Machine-learning estimates.

ML-HSE run on BaGe₂S₅ (Fd3̄m, cubic) finished: predicted band gap = 3.32 eV